tetragonal BaYb2MgO5 in I4/mcm was studied in ML-r2SCAN shifted to the HSE06 gap, where its α_direct at λ = 589 nm equals 0 per μm.
tetragonal CaHfAs2O8 in I-4m2 was studied in ML-r2SCAN shifted to the HSE06 gap, where its α_direct at λ = 589 nm equals 0 per μm.
Within ML-r2SCAN shifted to the HSE06 gap, orthorhombic Na4As2BiP in Amm2 is found to have an α_direct at λ = 589 nm of 24 per μm.
Within ML-r2SCAN+rVV10 shifted to the HSE06 gap, triclinic K2HfCu3Ag9I14Br4 in P1 is found to have an α_direct at λ = 589 nm of 0 per μm.
tetragonal Li3MnAl3Hg3F20 in P42nm was studied in ML-r2SCAN+U shifted to the HSE06 gap, where its α_direct at λ = 589 nm equals 0 per μm.
triclinic C11H10BrW3N2O3S in P-1 was studied in ML-r2SCAN+rVV10 shifted to the HSE06 gap, where its α_direct at λ = 589 nm equals 0 per μm.
Within ML-r2SCAN+U shifted to the HSE06 gap, trigonal Rb3Cd2NiF9 in P-3m1 is found to have an α_direct at λ = 589 nm of 0 per μm.
orthorhombic Rb2LiAlBi2 in Ibam was studied in ML-r2SCAN shifted to the HSE06 gap+SOC, where its α_direct at λ = 589 nm equals 21 per μm.
Within ML-r2SCAN+rVV10 shifted to the HSE06 gap, monoclinic RaHfBr6 in C2/m is found to have an α_direct at λ = 589 nm of 0 per μm.
hexagonal SbCl3 in P63/m was studied in ML-r2SCAN+rVV10 shifted to the HSE06 gap, where its α_direct at λ = 589 nm equals 0 per μm.
Within ML-r2SCAN+U shifted to the HSE06 gap, monoclinic Cs3Ba2UO6 in C2/m is found to have an α_direct at λ = 589 nm of 0 per μm.
Within ML-r2SCAN shifted to the HSE06 gap, tetragonal GaPO4 in I41/amd is found to have an α_direct at λ = 589 nm of 0 per μm.
orthorhombic Ba2BiMnO6 in Cmc21 was studied in ML-r2SCAN+U shifted to the HSE06 gap, where its α_direct at λ = 589 nm equals 0 per μm.
rhombohedral Th5Zn2Co3Cl30 in R-3 was studied in ML-r2SCAN+U+rVV10 shifted to the HSE06 gap, where its α_direct at λ = 589 nm equals 0 per μm.
CsSiF in R-3m was studied in ML-r2SCAN shifted to the HSE06 gap, where its α_direct at λ = 589 nm equals 9 per μm.
monoclinic ordered Na0.5Li0.5SrAlN2 in P21/c was studied in ML-r2SCAN shifted to the HSE06 gap, where its α_direct at λ = 589 nm equals 0 per μm.
Li2GeN2 in I4/mmm was studied in ML-r2SCAN shifted to the HSE06 gap, where its α_direct at λ = 589 nm equals 0 per μm.
triclinic Ca2B2O5 in P-1 was studied in ML-r2SCAN shifted to the HSE06 gap, where its α_direct at λ = 589 nm equals 0 per μm.
orthorhombic Na3Tl3AsOsS10 in Pnma was studied in ML-r2SCAN+rVV10 shifted to the HSE06 gap, where its α_direct at λ = 589 nm equals 10 per μm.
rhombohedral Sr2PdIrO6 in R-3 was studied in ML-r2SCAN shifted to the HSE06 gap, where its α_direct at λ = 589 nm equals 57 per μm.
Within ML-r2SCAN+U shifted to the HSE06 gap, triclinic KPaCr2P4O14 in P-1 is found to have an α_direct at λ = 589 nm of 0 per μm.
Within ML-r2SCAN+rVV10 shifted to the HSE06 gap, (C8H14N2)Cl2 in P-1 is found to have an α_direct at λ = 589 nm of 0 per μm.
rhombohedral Na2InIrS4 in R-3m was studied in ML-r2SCAN shifted to the HSE06 gap, where its α_direct at λ = 589 nm equals 0 per μm.
Within ML-r2SCAN+U shifted to the HSE06 gap, Sr6Mo5O15 in P1 is found to have an α_direct at λ = 589 nm of 14 per μm.